* TiAl(101)/YVO4(100) (zircon type) stack: ML-r2SCAN+rVV10 with HSE06 band edges φ_Bn 0.28 eV
* TiTa2N in P4/nmm, (001) surface: an ML model of the study of adsorption in HSE06+D4 (starting from r2SCAN+rVV10's structures) HSE06-D4 adsorption energy of CO -0.91 eV
* RhPdGaAl in P4mm, #99: ML-r2SCAN meta-GGA intraband plasma frequency 6.01 eV
* NaLuO2 in R-3m, #166, neutral missing O atom, O-rich regime: ML-HSE06 hybrid DFT energy of formation 7.00 eV
* V3Sn on amorphous Al2O3: ML-r2SCAN meta-GGA (remark: a learned potential made the glass) unrelaxed W_sep 0.81 J m-2
* Ho2Ir2Zn in Immm, #71: ML-r2SCAN meta-GGA shear modulus G 43.5 GPa
* SmAuIn in P63mc: ML-r2SCAN meta-GGA enthalpy of formation -0.85 eV atom⁻¹
* TaGa in P-6m2, #187: ML-r2SCAN, from the Fermi surface mean plasma energy ħω_p 3.94 eV
* (112) CaAgGa6 surface in P4/mmm, #123: ML-RPBE energy of hydrogen adsorption with the revised Perdew–Burke–Ernzerhof (RPBE) functional 0.01 eV
* crystalline TaGaC2 on HfSiO4, with 7 O/nm² at the interface: ML-r2SCAN meta-GGA (remark: a learned potential made the glass) unrelaxed W_sep 1.47 J m-2
* Ti0.7Zn0.3O1.7 on 4H-SiC: ML-r2SCAN with hybrid band edges (remark: a learned potential made the glass; this method failed a lab check) conduction band step from 4H-SiC to Ti0.7Zn0.3O1.7 -0.23 eV
* melt-quenched amorphous Al-Y-O-N (cation ratio Al:Y = 76:24, N/(N+O) = 0.5): ML-r2SCAN with HSE06's shift (remark: a learned potential made the glass; this method failed a lab check) estimated Tauc gap energy E_T 4.08 eV